Estimates for ideal, clean interfaces

ML-predicted r2SCAN+rVV10 run on TiO2(112) (I41/amd)/cubic Cu3TaS4(100) finished: work of interfacial separation = 0.54 J m-2
ML-predicted r2SCAN+rVV10 run on P4/mmm SrNb4O6(001) on Fm-3m Au(100) finished: work of interfacial separation = 1.76 J m-2
ML-predicted r2SCAN+rVV10 run on TaN(10-10) (P-6m2)/hexagonal NdGa2(10-11) finished: work of interfacial separation = 1.88 J m-2
ML-predicted r2SCAN+rVV10 run on rhombohedral Bi(01-12)/rhombohedral MgTiO3(01-12) (remark: this method failed a lab check: work of separation) finished: work of interfacial separation = 0.42 J m-2
ML-predicted r2SCAN+rVV10 run on hexagonal NbB2(0001)/cubic RbI(100) (remark: this method failed a lab check: work of separation) finished: work of interfacial separation = 0.47 J m-2
ML-predicted r2SCAN+rVV10 run on Ir(001)/ZrSi(111) (FeB structure) (remark: this method has passed no lab check, and failed one on pairs that react) finished: work of separation (WoS) = 5.02 J m-2
ML-predicted r2SCAN+rVV10 run on Fd-3m YRh2(111) on I4/mmm In(001) finished: work of interfacial separation = 2.87 J m-2
ML-predicted r2SCAN+rVV10 run on tetragonal In(001)/rhombohedral Bi(01-12) finished: work of interfacial separation = 0.82 J m-2
ML-predicted r2SCAN+rVV10 run on cubic C(111)/triclinic Mg2V2O7(001) finished: work of interfacial separation = 2.05 J m-2
ML-predicted r2SCAN+rVV10 run on tetragonal Pt3Ge(101)/cubic Au(100) finished: work of interfacial separation = 2.76 J m-2
ML-predicted r2SCAN+rVV10 run on tetragonal AlGaAs2(100) [zincblende (110)]/tetragonal ZnSiAs2(110) finished: work of interfacial separation = 1.88 J m-2
ML-predicted r2SCAN+rVV10 run on tetragonal SnO2(101)/tetragonal LuPO4(110) finished: work of interfacial separation = 1.15 J m-2
ML-predicted r2SCAN+rVV10 run on NiAl(110)/Ga-ended Ti2GaC(0001) (211 MAX structure) (remark: this method has passed no lab check, and failed one on pairs that react) finished: work of separation (WoS) = 2.75 J m-2
ML-predicted r2SCAN+rVV10 run on cubic CuS2(100)/cubic NaF(100) (remark: this method failed a lab check: work of separation) finished: work of interfacial separation = 0.25 J m-2
ML-predicted r2SCAN+rVV10 run on W(111) (Im-3m)/cubic YB12(100) finished: work of interfacial separation = 5.22 J m-2
ML-predicted r2SCAN+rVV10 run on rhombohedral PtCoO2(11-20)/trigonal MgBr2(0001) (remark: this method failed a lab check: work of separation) finished: work of interfacial separation = 0.42 J m-2
ML-predicted r2SCAN+rVV10 run on Ni(001)/TiO2(110) (brookite structure) (remark: this method failed a lab check: a work of adhesion's change between two substrates) finished: work of separation (WoS) = 1.58 J m-2
ML-predicted r2SCAN+rVV10 run on Cmmm Ta5B6(010) on Fm-3m Co2MnSi(110) finished: work of interfacial separation = 4.99 J m-2
ML-predicted r2SCAN+rVV10 run on P63/mmc Zn(0001) on Pm-3m SrHg(100) finished: work of interfacial separation = 1.48 J m-2
ML-predicted r2SCAN+rVV10 run on cubic NaI(110)/orthorhombic GdScO3(001) finished: work of interfacial separation = 0.51 J m-2
ML-predicted r2SCAN+rVV10 run on orthorhombic CdP2(100)/orthorhombic AlGaN2(010) [wurtzite (10-10)] finished: work of interfacial separation = 1.47 J m-2
ML-predicted r2SCAN+rVV10 run on orthorhombic HfGe2(010)/monoclinic BiVO4(010) (remark: this method failed a lab check: work of separation) finished: work of interfacial separation = 2.11 J m-2
ML-predicted r2SCAN+rVV10 run on hexagonal Ti(10-11)/cubic Na(111) finished: work of interfacial separation = 1.22 J m-2
ML-predicted r2SCAN+rVV10 run on Im-3m Mo(100) on P63mc BeO(11-20) (remark: this method failed a lab check: work of separation) finished: work of interfacial separation = 2.04 J m-2
ML-predicted r2SCAN+rVV10 run on Pm-3m FeCo(110) on I4/mcm CoSn2(110) finished: work of interfacial separation = 2.88 J m-2
ML-predicted r2SCAN+rVV10 run on cubic SrMg(110)/rhombohedral RbSmO2(0001) (remark: this method failed a lab check: work of separation) finished: work of interfacial separation = 0.15 J m-2
ML-predicted r2SCAN+rVV10 run on cubic HoMg(110)/tetragonal TiAl3(112) finished: work of interfacial separation = 2.34 J m-2
ML-predicted r2SCAN+rVV10 run on rhombohedral CuGaO2(01-12)/hexagonal AgAlO2(10-10) finished: work of interfacial separation = 1.21 J m-2
ML-predicted r2SCAN+rVV10 run on tetragonal Ir3Si(001)/cubic TlCl(100) (remark: this method failed a lab check: work of separation) finished: work of interfacial separation = 0.91 J m-2
ML-predicted r2SCAN+rVV10 run on cubic ZrB12(110)/hexagonal Ti2AlN(0001) finished: work of interfacial separation = 5.65 J m-2
ML-predicted r2SCAN+rVV10 run on hexagonal Ti(10-10)/orthorhombic Ba2ZnAs2(010) (remark: this method failed a lab check: work of separation) finished: work of interfacial separation = 1.44 J m-2
ML-predicted r2SCAN+rVV10 run on cubic YAg(111)/tetragonal WSi2(001) finished: work of interfacial separation = 2.8 J m-2